Estimates, from a fitted model

For each compound: ML-estimated elastic constant c11 [GPa]; ML-estimated characteristic Debye temperature [K]
EuI6Rb4 = 25.1 114
CrMn4GeB2 = 282 561
Pd1.0125Mn0.7312B0.2437Te1.0125 = 99 177
MnNbFe = 279 426
RhNbMo = 381 344
In0.4Sc0.6N = 375 603
Hf0.05Mn0.95 = 189 426
TeRu = 196 277
DyB2Pd2C = 264 349
In12Ru4Fe = 161 263
SiAg = 138 306
MgLiF3 [Pm-3m] = 147 639
Fe2.0944Al0.8976O4 [Fd-3m] = 269 603
ZnBa2Tl2O6 = 150 263
MoC = 618 756
Rb3N = 17.8 103
Hg2Sb9S17 = 39.1 196
Ni0.608Ti2.432Al0.88Ta0.08 = 206 439